Estimates for ideal, clean interfaces

With estimated r2SCAN+rVV10, we obtain for a cubic TmMg(110)/cubic ScAuSn(110) stack (remark: this method failed a lab check: work of separation) a work per unit area to separate the interface into two free surfaces of 2.56 J/m².